Estimates, from a fitted model

Columns: ML-estimated refractive index n; ML-estimated bulk modulus [GPa]; ML-estimated thermal conductivity k [W/(m K)]; ML-estimated Debye temperature θ_D [kelvin]; ML-estimated polycrystalline shear modulus [GPa]
Hf₀.₉Sm₀.₁O₁.₉ 2.13 189 3.12 446 92
RbLiAgO₄ 1.95 34.3 1.75 254 15.4
MnRuF₆ 1.65 17.1 2.49 272 17.8
In₂Sb₃Se₇I 3.81 28.9 0.62 167 14.2
SeF₄ 1.49 10.8 1.28 184 7.0
Cs2WO1.61Cl4.39 1.72 12.1 0.55 126 5.8
K₂Ba₂Cr₃O₁₂ 1.85 39.3 1.75 284 17.9
Na₂Cd(CO₃)₂ 1.63 61 1.96 390 25.9
Cs₃CrO₈ 1.74 25.8 0.99 185 9.1
Na₃SF 1.70 39.2 3.24 427 26.2
KCoBr₃ 1.82 17.1 0.92 150 7.6
MgH₈N₂Cl₄ (Pnma) 1.59 19.5 1.42 323 10.9
Cs2Sr2Cr3O12 1.83 31.5 1.49 252 15.6
La₂C₂.₉Ba₀.₁O₆ 1.86 80 2.56 359 33.2
GaYS₃ 2.38 55 2.02 296 26.4
Ga₂Hg₃Te₂Se₄ 3.09 38.5 0.65 163 17.8
CuH₂Cl₂O₇ 1.65 20.4 1.52 277 12.5
K₂Ni₂Mo₃O₁₂ 1.83 36.4 2.60 306 22.2
Cs₂Co₂S₃O₁₂ 1.60 32.1 2.03 307 20.6
H₁₆CN₄F₈ 1.37 15.3 1.31 318 7.4
Cs4AlF7 1.46 29.0 0.70 204 12.7
Mg₂Tl₂O₅ (Pnma) 2.25 135 4.04 362 55
SrCl₂(Na₂O)₆ 1.63 41.6 2.34 391 23.3
S₀.₉₃Te₀.₀₇ 2.35 10.9 1.30 180 6.9
Se₃As₂SO₂F₁₂ 1.57 12.6 0.71 178 6.5
Li₂CoH₁₂Mo₂O₁₄ 1.70 32.6 1.48 371 15.6
Sr₆ZnH₄N₆ 2.12 57 1.91 326 28.8
FeAs2O6 1.96 154 8.4 543 73
YbNdO₃ 2.02 150 3.22 391 71
CaSi₂(NO₄)₂ 1.58 53 2.46 447 27.2
Y₂MgMnO₆ (P2₁/c) 2.16 169 3.10 551 88
HoMgSnAs₃ 3.77 61 1.78 262 31.6